compound	symmetry	case	theory	remark	result
La3Lu–amorphous HfSiO4 interface, with 4.5 O/nm² at the interface	-	-	ML-DFT (r2SCAN)	a learned potential made the glass; this method failed a lab check	eWF 3.7 eV
MoP2O7	P21	-	ML-r²SCAN+U, with HSE06's ε∞	-	static dielectric constant 7
tetragonal CuGaGeSiP4	No. 82	H in an interstitial position (H_i)	an ML model of the study of a defect (r²SCAN+rVV10, against HSE06's band edges)	further charges may be stable	defect formation energy at mid-gap under the most favorable growth conditions 1.8 eV
monoclinic In3AsSe3	No. 8	-	ML-DFT (r2SCAN)	-	high-frequency dielectric constant ε∞ (r2SCAN) 8
hexagonal Zr2VFe3(0001) surface	No. 194	-	ML-DFT (r2SCAN)	-	surface energy per unit area 2.4 J/m²
c-BN (110) grown on CuInSe2 (101)	-	-	ML-r²SCAN+rVV10 with HSE06 band edges	-	valence band offset Ev(film) − Ev(substrate) -2.3 eV
tetragonal Ga	No. 141	Ge as a dilute alloying solute	ML-DFT (r2SCAN)	-	solution energy relative to the elemental solute 0.5 eV
Mg4Si3Te5	Pc	(100) surface	ML-RPBE	-	oxygen adsorption energy calculated with the RPBE functional -0.8 eV